crystal & functional & remark & work of separation [J m-2] \\
\hline
bilayer LiInBr4O12 & ML-r2SCAN+rVV10 & this method failed a lab check & 0.510 \\
bilayer of SrSO$_{3}$ & ML-r2SCAN+rVV10 & this method failed a lab check & 0.317 \\